Ba2La2ZnW2O12 (R-3) / ML-DFT (r2SCAN) / CBM effective mass: 3.5 mₑ
Li4BiCuO6 (C2) / ML-DFT (r2SCAN) / CBM effective mass: 9.1 mₑ